# Learned estimates of DFT results for possibly hypothetical materials (not simulated directly)

crystal  space group  system  functional  remark  result
LiScIn4S8  R3m  interstitial In  ML-r²SCAN+rVV10 with HSE06 band edges  further charges may be stable  (+1/0) level relative to the valence band maximum 1.75 eV
rhombohedral Bi3AsS6(11-20) surface  R3m  -  ML-RPBE  -  H adsorption energy (RPBE) 0.37 eV